Surrogate-model predictions

## tetragonal SrTiO3 (I4/mcm), complex of an interstitial Ni atom and the C interstitial at nearest-neighbour separation
surrogate HSE06 results
remark: shallow levels aren't counted
+2/+1 charge-state transition energy above the VBM: 2.67 eV

## bcc Ta, Mg substituting Ta and migrating via a Ta vacancy
ML-estimated r2SCAN results
long-range migration barrier: 0.8 eV

## SiGe, ordered as zinc blende (the real alloy is random), nearest-neighbour configuration of substitutional N on the Ge site and substitutional Al on the Ge site
estimated HSE06 results
E_B (neutral): 1 eV

## wurtzite GaN, interstitial Co next to interstitial Na
surrogate HSE06 results
remark: shallow levels aren't counted
position of the +3/+2 level above the VBM: 0.88 eV

## Si, pair made of a substitutional Al atom and a vanadium interstitial
ML-predicted DFT-HSE06 results
pair binding energy (positive means attraction) for EF at the VBM: 1.19 eV

## β-Ga2O3, nearest-neighbour configuration of an empty O lattice site and Ni substituting for Ga
ML-estimated HSE06 results
neutral complex dissociation energy: 1.72 eV

## 4H-SiC, Mn atom at an interstitial site in charge state +1
ML-r2SCAN results
energy barrier for diffusion (excluding formation): 3.27 eV

## quartz-type GeO2, single Mg atom replacing Ge immediately neighbouring one La atom in place of a host Ge atom
surrogate HSE06 results
reaction energy gain for La_Ge(0) + Mg_Ge(0) → La_Ge–Mg_Ge(0): 2.36 eV

## HfO2 (Pca21), Ta_Hf-N_i pair
surrogate HSE06 results
binding energy (positive if they attract) (Ta_Hf(-5) + N_i(-1) → Ta_Hf–N_i(-6)): -0.21 eV

## α-Al2O3, Fe atom occupying an Al site next to substitutional Zn on the Al sublattice
ML-predicted HSE06 results
binding energy of the +1 complex: 0.63 eV

## zinc-blende InP, Hf on In's site next to interstitial Ni
ML-predicted HSE06 results
neutral binding energy: 0.09 eV

## Hf0.5Zr0.5O2 in hafnia's polar orthorhombic form, with Hf and Zr in alternate (001) planes, Al in place of one Zr atom paired with a Hf atom occupying a Zr site
ML-HSE06 results
reaction energy gain for Al_Zr(0) + Hf_Zr(0) → Al_Zr–Hf_Zr(0): 0.09 eV

## wurtzite BeO, Ge_Be + V_Be complex with charge -2
ML-estimated r2SCAN results
migration barrier: 2.25 eV

## ZrO2 (P42/nmc), Hf_i [+4], tetragonal
ML-estimated HSE06 results
rate-limiting migration barrier: 2.19 eV

## zinc-blende ZnS, one O atom in place of a host S atom in the first coordination shell of the Ti_Zn substitutional defect
ML-predicted HSE06 results
remark: shallow levels aren't counted
transition level above valence band (0/-1): 3.29 eV

## β-Si3N4, Cd on Si's site next to O on N's site
surrogate HSE06 results
binding energy (positive if they attract) (Cd_Si(-2) + O_N(+1) → Cd_Si–O_N(-1)): 2.52 eV